Sr2ScGaO5 (space group Ima2, orthorhombic), substitutional lanthanum impurity at the strontium site by ML-r2SCAN with HSE06 band edges (remark: further charges may be stable) → transition level above valence band (+1/0) 4.21 eV